ML-r²SCAN predicts that W₃Ir (Imm2, orthorhombic) has a formation energy with spin-orbit coupling of -0.10 eV/atom.